Q: What does ML-r²SCAN give for the Cu–In antisite pair in BaCu5In (space group Pnma) (charge: 0)?
A: The formation energy of a close antisite pair is 0.7 eV.

Task: estimate the ML-r²SCAN result for Na and Rb on each other's sites in RbNaSeO4 (space group P63) (charge: 0).
Answer: formation energy of a close antisite pair 1.1 eV

Task: estimate the ML-r²SCAN result for Ca and Tm on each other's sites in Tm2Ca (space group Pnma) (charge: 0).
Answer: formation energy of a close antisite pair 0.3 eV

Q: What does ML-r²SCAN give for the Ba–Sn antisite pair in Ba2SnPuO6 (space group C2/m) (charge: 0)?
A: The formation energy of a close antisite pair is 4.5 eV.

Task: estimate the ML-r²SCAN result for the Ge–Ir antisite pair in SrIr4Ge12 (space group Im-3) (charge: 0).
Answer: formation energy of a close antisite pair 2.1 eV

Task: estimate the ML-r²SCAN result for the Ga–Pd antisite pair in Pd3Ga (space group I4/mmm) (charge: 0).
Answer: formation energy of a close antisite pair 1.0 eV

Task: estimate the ML-r²SCAN result for Sr and Er on each other's sites in SrErCuSe3 (space group Cmcm) (charge: 0).
Answer: formation energy of a close antisite pair 1.4 eV

Q: What does ML-r2SCAN+U give for Zn and La on each other's sites in La2Zn2O5 (space group Cc) (charge: 0)?
A: The formation energy of a close antisite pair is 2.0 eV.